| compound | symmetry | case | functional | remark | result |
|---|---|---|---|---|---|
| Ca4LaFeO15 | Pnma | - | ML-PBEsol+U | - | ε_inf 4.18 |
| ordered Mg0.25Zn0.25Cd0.5GeAs2 | P2/m | - | ML-DFT (r2SCAN) | - | electron band mass 0.059 mₑ |
| SnGeOF2 | C2/m | - | ML-DFT (r2SCAN) | - | ε(0) 12.7 |
| melt-quenched amorphous gallium-arsenic-tellurium (4 at.% Ga, 39 at.% As and 57 at.% Te) | - | - | ML-r²SCAN+D3 | a learned potential made the glass | formation energy 0.08 eV/atom |
| (NO)(BF4) | Pnma | - | ML-DFT (r2SCAN) | - | ε(0) 4.13 |
| MoNi4 contact to β-Ga2O3(010) | - | - | ML-DFT (r2SCAN) | - | interfacial energy 2.12 J/m^2 |
| amorphous Lu0.7Ti0.22Ba0.08O1.57 | - | - | ML-r²SCAN+rVV10 | a learned potential made the glass | formation energy -3.64 eV/atom |
| niobium oxynitride | P21/c | H interstitial | ML-hybrid DFT (HSE06) | further charges may be stable | (0/+) donor level above the valence band 2.75 eV |
| ordered Mg1.5Cd0.5Ta2O7 | P63/m | - | ML-DFT (r2SCAN) | - | ε(0) 26.9 |
| MgPbTeO6 | P312 | - | ML-DFT (r2SCAN) | - | formation energy from the elements -1.47 eV/atom |
| KPrCu2B2Se6 | P-3 | - | ML-hybrid DFT (HSE06) | 4f levels left out | predicted bandgap energy 2.51 eV |
| CAsO2NF2 | I-4 | - | ML-r²SCAN+rVV10 | - | m_h* 12.4 mₑ |
| Ti2RuPdSb2 | F-43m | - | ML-hybrid DFT (HSE06) | - | predicted bandgap energy 1.12 eV |
| ScRh contact to GaSb(110) | - | - | ML-r²SCAN with HSE06 band edges | this method failed a lab check | Schottky barrier Φ_n 0.22 eV |
| Er3NiGaS7 | P63 | neutral missing Er atom, under erbium-rich conditions | ML-DFT (r2SCAN) | - | energy of formation 8.59 eV |
| TiRu contact to c-BN(001) | - | - | ML-r²SCAN with HSE06 band edges | this method failed a lab check | Schottky barrier Φ_n 3.27 eV |
| Rb3PdH5 | P4/mbm | Rb migration by the interstitial mechanism, path: the easiest | ML-HSE06 on a learned potential's paths | - | diffusion energy barrier 0.32 eV |
| CaFeNi3Ge2N2 | R-3 | - | ML-DFT (r2SCAN) | - | predicted bandgap energy 0.00 eV |
| SrCaZnF6 | P-31c | - | ML-DFT (r2SCAN) | - | ε_inf 2.07 |
| junction between SrZr0.5Hf0.5O3 and SrSn0.75Ti0.25O3 on a (001) LaYO3 substrate | - | - | an ML model of a dielectric-dependent hybrid + SOC | this method failed a lab check | ΔE_v (SrZr0.5Hf0.5O3 relative to SrSn0.75Ti0.25O3) -0.18 eV |
| junction between Si0.125Ge0.875 and In0.5625Ga0.4375P on a (001) AlP0.9375Sb0.0625 substrate | - | - | ML-HSE06 + SOC | this method failed a lab check | ΔE_c (In0.5625Ga0.4375P relative to Si0.125Ge0.875) 0.09 eV |
| F-43m Li2AgSb(100)/P-4m2 InGaAs2(001) [zincblende (100)] heterojunction | - | - | ML-r²SCAN+rVV10 with HSE06 band edges | - | ΔE_v (Li2AgSb relative to InGaAs2) 1.05 eV |
| amorphous Fe0.79Co0.1P0.11 | - | - | ML-DFT (r2SCAN) | a learned potential made the glass | mass density (ρ) 7.46 g/cm³ |
| Cs2Y4SbAsS4 | P-1 | (1-12) surface, from the bulk band edges | ML-r²SCAN+rVV10 | - | valence band maximum below the vacuum level 3.60 eV |